Neural-network predictions for real and hypothetical materials:

formula, symmetry, case, method, surface energy per unit area [J m⁻²]
CaGa3CoCu(101) surface, "P2/m, monoclinic", -, ML-r2SCAN, 1.2
Ba3Mg4Ag2(11-1) surface, "C2/m, monoclinic", -, ML-PBEsol, 0.5
LiSr2YMg2Se6(011) surface, "C2/m, monoclinic", -, ML-r2SCAN+rVV10, 0.6
Sr8N5(221) surface, "C2/m, monoclinic", -, ML-r2SCAN, 0.5
Pd5Sn2(11-1) surface, "C2/c, monoclinic", -, ML-r2SCAN, 1.2
Ba2InIrO6(311) surface, "Fm-3m, cubic", -, ML-r2SCAN, 1.2
LiSc4In3Ga8(001) surface, "I4/mmm, tetragonal", -, ML-r2SCAN, 0.8
NaBiSe2, Pnma, (101) surface, ML-r2SCAN, 0.3
ErFe2NiB5(001) surface, "I-4c2, tetragonal", -, ML-r2SCAN, 2.5
MgHg4Te5(130) surface, "I-4, tetragonal", -, ML-r2SCAN, 0.2
La2Cu17(11-20) surface, "R-3m, rhombohedral", -, ML-r2SCAN, 1.4
NbVZn5Cu2Pt5(10-13) surface, "P-6m2, hexagonal", -, ML-r2SCAN, 1.6
Ag2InGe(21-30) surface, "P6_3/mmc, hexagonal", -, ML-r2SCAN, 0.6
Mn2Pd5Pt(201) surface, "Pbam, orthorhombic", -, ML-r2SCAN, 1.7
SnSeS(100) surface, "P-1, triclinic", -, ML-r2SCAN+D4, 0.1
Si3C13(100) surface, "P2, monoclinic", -, ML-r2SCAN, 1.4